Properties predicted by machine learning for materials that may not exist.

Rb3CrF6 (space group Fm-3m)
functional: ML-r2SCAN+U and HSE06
clamped-ion dielectric permittivity ε(∞): 2.06

Mn-Zn compound MnZn (space group #221)
functional: ML-r2SCAN, quasi-harmonic to first order
r2SCAN-calculated average linear thermal expansivity at T = 300 K: 17.2 ×10⁻⁶ K⁻¹